Machine-learning estimates, not calculations

According to estimated r2SCAN, the Zn interstitial [0] in ZrO2 (P42/nmc) (tetragonal) has a migration barrier of 1.31 eV.